These calculated values have been blurred a little, so none is exact

Task: estimate the approximate HSE06 result for a N-on-O substitution paired with a Zr-on-Si substitution (N_O–Zr_Si) in low quartz (O₂Si).
Answer: charge-state transition level (+2/+1) under the CBM 6.68 eV

Task: estimate the approximate HSE06 result for an O-on-F substitution paired with a vacancy on the F sublattice (O_F–V_F) in cubic CaF₂ (Fm3̄m, cubic).
Answer: binding energy of the complex for O_F′ + V_F′ -> (O_F–V_F)′′ (positive means attraction) -0.7 eV

Task: estimate the approximate HSE06 result for a Lu-on-Hf substitution paired with a Ti-on-Hf substitution (Lu_Hf–Ti_Hf) in m-HfO₂.
Answer: charge-state transition level (+2/+1) referenced to the VBM 0.2 eV

Task: estimate the approximate HSE06 result for a F-on-O substitution paired with a Mg-on-Sc substitution (F_O–Mg_Sc) in bixbyite O₃Sc₂.
Answer: binding energy of the complex for F_O• + Mg_Sc× -> (F_O–Mg_Sc)• (positive means attraction) -0.12 eV

Task: estimate the approximate HSE06 result for Pt hopping between interstitial positions in bulk 2H-MoS₂ (q = 0) (remark: r2SCAN's barrier changed by -0.10 eV from the smaller supercell to the larger, so it may not be converged in the cell's size).
Answer: migration barrier in the (0 0 1) plane 1.15 eV

Q: What does approximate r2SCAN give for V_Se-mediated S_Se diffusion in zinc-blende SeZn (q = 0)?
A: The 3D migration energy barrier E_m is 2.16 eV.

Task: estimate the approximate HSE06 result for Be on B's site next to Si on B's site in h-BN (P63/mmc) (remark: Be_B–Si_B(-2) may not be converged).
Answer: binding energy of the complex for Be_B′ + Si_B′ -> (Be_B–Si_B)′′ (positive means attraction) 0.51 eV

Q: What does approximate HSE06 give for an In-on-Ga substitution paired with a Si-on-Ga substitution (In_Ga–Si_Ga) in wurtzite GaN (P6₃mc, hexagonal)?
A: The binding energy of the complex for E_F at the CBM (positive means attraction) is 0.18 eV.

Q: What does approximate r2SCAN give for In hopping between interstitial positions in rutile O₂Ti (q = +3) (remark: In r2SCAN a form with the displaced host atom further from the guest, or the host further rearranged, lies up to 0.5 eV below the lowest compact form)?
A: The 3D migration energy barrier E_m is 1.28 eV.

Q: What does approximate HSE06 give for a C antisite on the Si site paired with a vacancy on the Si sublattice (C_Si–V_Si) in 4H-CSi (remark: C_Si–v_Si can rearrange into a lower defect)?
A: The charge-state transition level (−2/−3) referenced to the VBM is 2.88 eV.

Q: What does approximate HSE06 give for B on Si's site in HfSiO4 (I41/amd)?
A: The charge-state transition level (0/−1) referenced to the VBM is 1.49 eV.

Task: estimate the approximate HSE06 result for Cu on Ga's site next to Te on As's site in zinc-blende GaAs (F-43m).
Answer: charge-state transition level (0/−1) under the CBM 1.37 eV

Task: estimate the approximate r2SCAN result for Na hopping between interstitial positions in wurtzite AlN (q = +1) (remark: r2SCAN's barrier changed by +0.40 eV from the smaller supercell to the larger, so it may not be converged in the cell's size).
Answer: migration barrier in the (0 0 1) plane 1.63 eV

Q: What does approximate r2SCAN give for Zr migration by the interstitial mechanism in Al2O3 (C2/m) (θ-phase, charge +4) (remark: r2SCAN's barrier changed by +0.51 eV from the smaller supercell to the larger, so it may not be converged in the cell's size; In r2SCAN a form with the displaced host atom further from the guest, or the host further rearranged, lies up to 0.3 eV below the lowest compact form)?
A: The migration energy (E_m) parallel to [0 1 0] is 1.7 eV.

Task: estimate the approximate HSE06 result for a Cl-on-O substitution paired with the O self-interstitial (Cl_O–Oᵢ) in monoclinic O₂Zr.
Answer: charge-state transition level (−1/−2) under the CBM -0.18 eV

Q: What does approximate HSE06 give for a F-on-O substitution paired with a La-on-Sr substitution (F_O–La_Sr) in tetragonal O₃SrTi (I4/mcm, tetragonal) (remark: sensitive to the host's soft mode; the perfect host can distort, which the reference lacks)?
A: The binding energy of the complex for neutral pair from neutral constituents (positive means attraction) is -0.05 eV.